ML estimates

Crystal	Theory	Remark	Unrelaxed work of adhesion [J m-2]
a-ZrO₂ with a CaAu metal gate	ML-r²SCAN	a learned potential made the glass	2.48
MoTc on amorphous HfO2	ML-r²SCAN	a learned potential made the glass	2.69
a-HfSiO₄ with a largely disordered Sr metal gate, with 2 O/nm² at the interface	ML-r²SCAN	a learned potential made the glass	2.74
a-ZrO₂ with a Ru₃Ti metal gate	ML-r²SCAN	a learned potential made the glass	2.86
a-HfO₂ with a Si₃Hf metal gate	ML-r²SCAN	a learned potential made the glass	1.83
a-Al₂O₃ with a crystalline AuNb metal gate	ML-r²SCAN	a learned potential made the glass	2.23
crystalline Hf3Mg on amorphous ZrO2 with 7 O/nm² between them	ML-r²SCAN	a learned potential made the glass	3.38
crystalline NbAlN2 on amorphous HfO2 with 7 O/nm² between them	ML-r²SCAN	a learned potential made the glass	4.90
Ti3Ca on amorphous ZrO2	ML-r²SCAN	a learned potential made the glass	3.72
a-Al₂O₃ with a crystalline W₃ZrC₄ metal gate	ML-r²SCAN	a learned potential made the glass	1.31
a-Al₂O₃ with a SnFe metal gate	ML-r²SCAN	a learned potential made the glass	0.29
a-HfSiO₄ with a largely disordered AgAl metal gate	ML-r²SCAN	a learned potential made the glass	1.20